# Estimates from a network trained on simulations for real and hypothetical materials (not calculations)

When Ag4AuGa3(SO4)8 (C2/m) is calculated with ML-r²SCAN (remark: without LO-TO splitting), the highest phonon wavenumber at q = 0 (without LO–TO splitting) is 1298 1/cm. We ran an ML model of a dielectric-dependent hybrid with spin–orbit coupling on the Bi0.5Y0.5ScO3/KNbO3 heterojunction, strained to KNbO3 (001) (remark: this method failed a lab check) and found that its conduction band step from the first layer to the second layer is -2.1 eV. We ran ML-r²SCAN on monoclinic Tl9GaTi3O12 (P21, No. 4) and found that its predicted band gap is 2.3 eV. When orthorhombic BaFeO3 (Cmcm, No. 63) is calculated with ML-r2SCAN+U (remark: without LO-TO splitting), the highest phonon wavenumber at q = 0 (without LO–TO splitting) is 755 1/cm. When amorphous SiO2/HfO2 with a mixed-oxide dipole layer (75% Pa, 25% V) is calculated with ML-r²SCAN (remark: a learned potential made the glass; this method failed a lab check; the HfO2 is largely crystalline), the threshold voltage shift is -0.26 V. When a (211)-oriented surface of tetragonal HfCu2O4 (I41/a, No. 88) is calculated with ML-r2SCAN+U+rVV10, the ionisation energy is 5.6 eV. We ran ML-r2SCAN+rVV10 with HSE06 band edges on the rhombohedral BaNiF6(11-20)/orthorhombic Ca2GeO4(101) interface and found that its valence band step from the substrate to the film is -2.6 eV. When a (110)-oriented surface of tetragonal VSi2Au (I-4m2, No. 119) is calculated with ML-r2SCAN+rVV10, the work function φ is 4.6 eV. We ran ML-r²SCAN on monoclinic Ca8BiSb3Au12 (C2/m, No. 12) and found that its bare plasma frequency ωpl is 3.1 eV. When a (100)-oriented surface of monoclinic Ag2MgTiSe2O2 (P21, No. 4) is calculated with an ML model of the study of adsorption in HSE06+D4 (starting from r2SCAN+rVV10's structures), the ΔE_S* (HSE06+D4) is 0.3 eV. We ran ML-DD-r2SCANH with spin-orbit coupling on Ga2S3 (P-3m1) and found that its predicted band gap is 1.9 eV. We ran ML-r²SCAN on rhombohedral Cs2RbBi3Te6 (R-3m, No. 166) and found that its predicted band gap is 1.2 eV. We ran an ML model of a dielectric-dependent hybrid with spin–orbit coupling on the LaY0.5Al0.5O3/SrSnO3 heterojunction, strained to SrZr0.75Sn0.25O3 (001) (remark: this method failed a lab check) and found that its valence band step from the second layer to the first layer is 0.6 eV. When monoclinic Li2SO4 (P21/c, No. 14) is calculated with ML-r²SCAN, the predicted band gap is 6.9 eV. We ran ML-r²SCAN on triclinic Mg6Zr9Sc5Ir12Pd3 (P-1, No. 2) and found that its bulk modulus is 144 GPa. We ran ML-r2SCAN+rVV10 on a (111)-oriented surface of tetragonal AuZn2 (I4/mmm, No. 139) and found that its work function φ is 4.5 eV. When migration of the calcium vacancy in orthorhombic Ca2SnO4 (Cmce, No. 64) (ion charge: 2, path: the easiest) is calculated with ML-r2SCAN on a learned potential's paths, the E_mig is 0.9 eV. When Al–Ga–O glass (26 at.% Al, 14 at.% Ga and 60 at.% O) is calculated with ML-r2SCAN+rVV10 (remark: a learned potential made the glass), the formation energy relative to the pure elements is -2.8 eV/atom. We ran ML-r²SCAN on Ga3AsS3 (R3m) and found that its E_form is -0.7 eV/atom. We ran ML-r²SCAN on cubic RhPtFe2 (Fm-3m, No. 225) and found that its electrical resistivity at 300 K is 9 uOhm cm. When tetragonal MnZn2FeNi2F12 (P42nm, No. 102) is calculated with ML-r2SCAN+U+rVV10, the E_form is -2.5 eV/atom. We ran ML-r2SCAN and r2SCAN+rVV10 on K2CdAs(SF)S3 (P-1) and found that its low-frequency dielectric constant is 7. When P_{Se} in tetragonal LaCuOSe (P4/nmm, No. 129) is calculated with ML-r2SCAN with HSE06 band edges (remark: further charges may be stable), the (-1/0) thermodynamic transition level above the valence band edge is 0.5 eV. When β-Al1.5Ga0.5O3/β-Al0.25In0.25Ga1.5O3 on β-Ga2O3(001) is calculated with an ML model of a dielectric-dependent hybrid with spin–orbit coupling (remark: this method failed a lab check), the conduction band step from the first layer to the second layer is -1.3 eV. When Zn4MnSe5 (Cm) is calculated with ML-r2SCAN and PBEsol+U, the optical dielectric constant is 6.9. When orthorhombic SiAg14B7H7O23 (Pnma, No. 62) is calculated with ML-r²SCAN, the conduction-band effective mass is 0.7 m_e. We ran ML-r²SCAN on orthorhombic Ba8PdAu2N (Cmmm, No. 65) and found that its G-modulus is 8 GPa. When the (100) surface of TaNi2B2 (Cmc21) is calculated with ML-r²SCAN, the surface energy is 3.1 J/m2. We ran ML-r2SCAN+rVV10 on triclinic PbBiBS4 (P1, No. 1) and found that its bulk modulus is 30 GPa. We ran ML-r²SCAN on trigonal WFeBi2 (P3m1, No. 156) and found that its electrical resistivity at 300 K is 48 uOhm cm. We ran ML-r²SCAN on orthorhombic Y5Ag3 (Pmm2, No. 25) and found that its bare plasma frequency ωpl is 2.1 eV. We ran ML-r2SCAN+rVV10 with HSE06 band edges on Fm-3m Cu(111) on Fm-3m Li2O(111) (remark: this method failed a lab check) and found that its n-SBH is 4.9 eV.